Estimated by a model fitted to DFT

Crystal	Functional	Remark	Work of separation [J/m²]
Sb(0001)/B-terminated aluminium diboride-type MgB₂(10−14) interface	estimated r2SCAN+rVV10	this method has passed no lab check, and failed one on pairs that react	0.57
film of β-Co(110) on Pb(100)	estimated r2SCAN+rVV10	-	2.38
film of Cs₂PbCl₆(110) on Ba₂ZnBi₂(010)	estimated r2SCAN+rVV10	-	1.02
film of Nb₂B₃(010) on Mo₃Si(110)	estimated r2SCAN+rVV10	-	4.73
film of Mo₅Si₃(110) on Pt(111)	estimated r2SCAN+rVV10	-	5.09
Al(001)/bixbyite-type Sc₂O₃(110) interface	estimated r2SCAN+rVV10	this method failed a lab check: a work of adhesion's change between two substrates	1.1
Ga(010)/orthorhombic perovskite-type LaInO₃(001) interface	estimated r2SCAN+rVV10	this method failed a lab check: a work of adhesion's change between two substrates	1.41
film of Zr₃Al₃C₅(0001) on trigonal GeO₂(10-10)	estimated r2SCAN+rVV10	this method failed a lab check: work of separation	3.71
P63/mmc SrCuAs(11-20) on R-3m KSmS2(0001)	estimated r2SCAN+rVV10	-	0.56
film of CuPN₂(100) on MgTiO₃(0001)	estimated r2SCAN+rVV10	-	1.86
Pnma PdGe(101) on Pnma Cs2S(001)	estimated r2SCAN+rVV10	this method failed a lab check: work of separation	0.74
film of Hf(10-11) on hexagonal GaN(0001)A	estimated r2SCAN+rVV10	this method failed a lab check: work of separation	4.51
Cmcm CaTi2O4(001) on Fm-3m HfN(100)	estimated r2SCAN+rVV10	-	1.79
film of ScNi₂(100) on Fe₃Al(111)	estimated r2SCAN+rVV10	-	4.16
film of WP₂(010) on CuAu₃(111)	estimated r2SCAN+rVV10	-	1.76
Pm-3m Pd3Sn(100) on F-43m TiNiSn(100)	estimated r2SCAN+rVV10	this method failed a lab check: work of separation	3.3
Pnma NiGe(011) on P4/mmm TaRu(111)	estimated r2SCAN+rVV10	-	3.87
Im-3m Na(110) on Pm-3m NiAl(110)	estimated r2SCAN+rVV10	-	1.33
P6422 TaSi2(0001) on F-43m CdS(100)	estimated r2SCAN+rVV10	this method failed a lab check: work of separation	1.77
Fm-3m Al(110) on Cmcm BaCu4S3(011)	estimated r2SCAN+rVV10	this method failed a lab check: work of separation	1.31
film of NiSb(0001) on MnIr(112)	estimated r2SCAN+rVV10	-	3.67
film of AlF₃(10-11) on B(10-11)	estimated r2SCAN+rVV10	-	2.3
film of Cs₂HgO₂(110) on HfS₂(0001)	estimated r2SCAN+rVV10	-	0.3
film of Ti₅Si₃(10-11) on Ti₃B₄(001)	estimated r2SCAN+rVV10	-	3.66
film of t-ZrO₂(100) on SnSe(100) [Pnma]	estimated r2SCAN+rVV10	-	0.6
film of NbRh₃(110) on Nb₂C(011)	estimated r2SCAN+rVV10	-	3.77
I4/mcm TiSb2(112) on Pnna SnWO4(010)	estimated r2SCAN+rVV10	this method failed a lab check: work of separation	0.59
film of SrCO₃(101) on MgS(100)	estimated r2SCAN+rVV10	-	0.48
film of HfH₂(101) on KMgF₃(100)	estimated r2SCAN+rVV10	this method failed a lab check: work of separation	0.61
film of Te₃SeO₈(001) on RbNdO₂(0001)	estimated r2SCAN+rVV10	-	0.46
P213 CoSi(110) on P63/mcm Ti5Si3(10-10)	estimated r2SCAN+rVV10	-	4.13
Fm-3m NdTe(100) on P42/mnm TiO2(100)	estimated r2SCAN+rVV10	this method failed a lab check: work of separation	1.31